ML-DFT (r2SCAN) gives monoclinic C5H6N4O4 [P21/c] (absolute temperature 300 K) an upper cut-off frequency enclosing 90% of the integrated spectral thermal conductivity κ(ω) of 186 cm-1.